Estimates for ideal, clean interfaces

Task: estimate the ML-r2SCAN+rVV10 result for Ba(110) on SiC(11−20) (4H structure) (remark: this method failed its lab check).
Answer: work of interfacial separation per unit area 1.9 J/m²

Q: What does ML-r2SCAN+rVV10 give for Hf2Ge (101) on triclinic HfZrO4 (001) [baddeleyite (001)] (remark: this method failed a lab check: work of separation)?
A: The interface separation energy is 2.1 J/m².

Q: What does ML-r2SCAN+rVV10 give for P63/mmc Tl(0001) on F-43m InSb(110) (remark: this method failed a lab check: work of separation)?
A: The interface separation energy is 0.61 J/m².

Task: estimate the ML-r2SCAN+rVV10 result for NbO (100) on CuInTe2 (001) (remark: this method failed a lab check: work of separation).
Answer: interface separation energy 2.62 J/m²

Task: estimate the ML-r2SCAN+rVV10 result for YPt3 (110) on CaMg2Sb2 (0001) (remark: this method failed a lab check: work of separation).
Answer: interface separation energy 2.86 J/m²

Task: estimate the ML-r2SCAN+rVV10 result for CaMg2Sb2 (0001) on Cs2S3 (110).
Answer: interface separation energy 0.36 J/m²

Q: What does ML-r2SCAN+rVV10 give for Ti2N (111) on MoP (0001)?
A: The interface separation energy is 5.01 J/m².

Task: estimate the ML-r2SCAN+rVV10 result for V3Sn (100) on Ta5Ge3 (110).
Answer: interface separation energy 4.14 J/m²